Compound	Symmetry	Case	Functional	Remark	Result
Rh2SnSi	Pmn21	-	ML-r2SCAN	-	bare plasma frequency ωpl 4.27 eV
SrMg4In3Pt4	P-3m1	-	ML-r2SCAN	-	shear modulus of elasticity 30.6 GPa
MgAg(110) on a cubic GeTe(111) substrate	-	-	ML-r²SCAN+rVV10 with HSE06 band edges	this method failed a lab check	Schottky barrier to the conduction band 0.23 eV
Ba11In6Se3	I4/mcm	Ba and In on each other's sites, charge: 0	ML-r2SCAN	-	formation energy of a close antisite pair 1.56 eV
Ni3Re/a-HfSiO4 interface	-	-	ML-r2SCAN	a learned potential made the glass	unrelaxed work of separation 1.01 J/m2
ZrMo2 deposited on Si(110)	-	-	ML-r²SCAN with HSE06 band edges	this method failed a lab check	Schottky barrier to the conduction band 0.35 eV
high-pressure orthorhombic iron tetraphosphide	-	P-site C (C_{P})	ML-r²SCAN with HSE06 band edges	further charges may be stable	(0/−) charge transition level above the VBM 0.81 eV
Ni3Pt3SnSi2	P-6	(11-21) surface	ML-RPBE	-	RPBE Ead(HCOO) -1.16 eV
Mg3ZnO4	Pmn21	-	ML-r2SCAN	-	mean linear CTE at 300 K 5.1 ppm/°C
BaLi2GeSe4	C2221	temperature: 300	ML-r²SCAN+rVV10	-	isotope-pure κph at T = 300 K, averaged over directions (BTE, r2SCAN) 1.36 W m⁻¹ K⁻¹
SnGeSi2	I-42d	-	ML-GW (G₀W₀@r²SCAN)	-	predicted Eg 1.12 eV
Ba3Mo2O9	R-3c	-	ML-HSE06	-	high-frequency dielectric constant 3.89
Sb(0001)/pseudobrookite-structured Ta3N5(110) interface	-	-	ML-r²SCAN+rVV10 with HSE06 band edges	-	Schottky barrier to the conduction band 0.56 eV
Ag2ZnO2	P41212	(110) surface	ML-r2SCAN	-	surface energy γ 0.80 J/m2
LaNb2InPt2O12	P-4	-	ML-HSE06	-	predicted Eg 2.92 eV
zinc ferrite	Fd-3m	-	ML-HSE06	-	high-frequency dielectric constant 4.78